About these data: all values are estimated by a machine-learned model of the named method and are neither calculated nor measured. Some random noise has been added.

The value we adopt for the ML-predicted r2SCAN segregation energy per dopant atom of one Sc atom in an interstitial position at the interface that Si(110) forms with YIn3 (relaxed from COD 1539399) (remark: an idealized interface) is -2.26 eV.
With ML-predicted r2SCAN, the segregation energy for an extra Al atom between lattice sites at the plane of contact between LaSn3 and Si(001) (remark: an idealized interface) is -1.90 eV.
Based on ML-predicted r2SCAN, the segregation energy (minimum dopant energy over interface sites minus its energy within the semiconductor) for C on a host lattice site at the interface that Ge(001) forms with YB2 (remark: an idealized interface) is estimated at about -0.5 eV.
As for Sb (arsenic type) on Si(111) with Ge occupying one Si site at the interface (remark: an idealized interface), the segregation energy (negative when the best interface site is more stable than a site inside the semiconductor) with ML-predicted r2SCAN comes out at -0.1 eV.
As for a single Sb atom replacing Si at the ScSi/SiGe(110) interface (remark: an idealized interface), the solute segregation energy (energy with the dopant at its preferred interface site less that with it in the semiconductor) with ML-predicted r2SCAN comes out at -1.71 eV.
Evaluating the solute segregation energy (energy with the dopant at its preferred interface site less that with it in the semiconductor) for the GdSi2 (ThSi2 type)/Ge(111) heterointerface hosting interstitial Ta (remark: an idealized interface) with ML-predicted r2SCAN gives -4.4 eV.
With ML-predicted r2SCAN, the segregation energy (energy change on moving the dopant from inside the semiconductor to its most stable interface site) for an interstitial Mn atom located at the Si(110)/WGe2 boundary (remark: an idealized interface) is about -1.37 eV.
Density functional theory with ML-predicted r2SCAN puts the interfacial dopant segregation energy for the Yb/Si(111) heterointerface hosting B at an interstitial site (remark: an idealized interface) at -3.8 eV.
Property: solute segregation energy (energy with the dopant at its preferred interface site less that with it in the semiconductor); system: the Cu/Ge(001) interface with a single Ru interstitial (remark: an idealized interface); ML-predicted r2SCAN value: -2.5 eV.
